Compound  Symmetry  Case  Method  Remark  Result
Fe15Ni19Sn2  P4/m  -  ML-r2SCAN meta-GGA  -  predicted band gap 0.00 eV
Au3Cu/α-Ga2O3 (11-20) metal-semiconductor junction  -  -  ML-r2SCAN meta-GGA  -  interface energy 1.66 J/m²
β-AlIn0.25Ga0.75O3/β-Al1.5In0.25Ga0.25O3 on β-Al0.5Ga1.5O3(010)  -  -  an ML model of a dielectric-dependent hybrid + SOC  this method failed a lab check  electron barrier from the first layer into the second 0.36 eV
MgBa5O6(10-1) surface  C2/m  from the bulk band edges  ML-r2SCAN meta-GGA  -  ionization energy 3.12 eV
TiGeO4  P2/c  -  ML-r2SCAN meta-GGA  -  electronic permittivity 5.47
interface of SiGe (Ge fraction 0.65625) with SiGe (Ge fraction 0.625) on Si0.40625Ge0.59375(001)  -  -  ML-HSE06 + SOC  this method failed a lab check  electron barrier from the first layer into the second -0.02 eV
RuCa3LiO6  R-3c  -  ML-HSE06 hybrid DFT  -  predicted band gap 2.86 eV
Ga4Si2SnPo10As5Ru  P21/c  -  ML-r2SCAN meta-GGA  -  mean electron effective mass 0.42 m_e
Sn3In4O12(10-1) surface  P1  from the bulk band edges  ML-r2SCAN meta-GGA  -  ionization energy 7.03 eV
PdTe2/BiOBr monolayer junction  -  -  ML-r2SCAN+rVV10 with HSE06 band edges  this method failed a lab check  electron barrier -0.07 eV
Sn (110) deposited on SrTiN2 (001)  -  -  ML-r2SCAN+rVV10 with HSE06 band edges  this method failed a lab check  electron barrier 0.58 eV
melt-quenched amorphous Te0.4Bi0.28Al0.21W0.11O1.86  -  -  ML-r2SCAN meta-GGA  a learned potential made the glass  static dielectric constant 18.0